NaPb2Pt [Cmcm] by ML-r2SCAN meta-GGA → bulk modulus B_0 50.7 GPa